Estimates, from a fitted model

ML-estimated band gap [eV]:
Ag2C2H2O5 (C2/c) 3.9
BaSrMn0.85Cr0.15O3 2.2
Se4F3IO4 2.8
Rb2ZrCl3.6F0.4Br2 3.8
CsErCdS3 3.2
monoclinic RbInTe2 (No. 15) 2.0
CsK0.05Ag1.95BO3 2.7
CeSmO3 2.6